Machine-learning estimates (not simulated directly):

trigonal Mn2TiO6 (P-31m) (at T = 300 K) was studied in ML-r²SCAN+U, where its heat-capacity-weighted anharmonic phonon linewidth as a percentage of frequency equals 1.3. tetragonal BaCaZn (I4mm) was studied in ML-DFT (r2SCAN), where its imaginary part of the interband dielectric function at 0.5 eV equals 50. Within ML-DFT (r2SCAN), rhombohedral Sc4Ni2Al (R-3m) is found to have an absorption cross section per unit volume of a small sphere in water from 400 to 700 nm of 16 μm²/μm³. orthorhombic CsLaF4 (Ima2) was studied in ML-r²SCAN+rVV10 shifted to the HSE06 gap, where its V-number equals 84.